Estimates from a network trained on simulations for known or invented materials (not calculations)

With ML-r2SCAN, we obtain for Al6Ba5O14(221) surface (Cmc21) a surface energy of 1.1 J/m². Calculations on the (101) surface of K2BaBi3MnFe5O15 (P-1) with ML-r2SCAN+U+rVV10 yield a surface energy of 0.8 J/m². With ML-r2SCAN, we obtain for CoNi6Ta2(100) surface (C2/m) a surface energy of 2.6 J/m². Calculations on Co2Y6Zn(100) surface (Immm) with ML-r2SCAN yield a surface energy of 1.1 J/m². Calculations on Cd2GeTe4(110) surface (I-4) with ML-r2SCAN+D4 yield a surface energy of 0.4 J/m². Calculations on Co2MnPt(331) surface (Fm-3m) with ML-r2SCAN yield a surface energy of 2.1 J/m². With ML-r2SCAN, we obtain for In3TaZr12(001) surface (P4/mmm) a surface energy of 1.6 J/m². Calculations on Ag3Ca3In(013) surface (Ama2) with ML-PBEsol yield a surface energy of 0.7 J/m².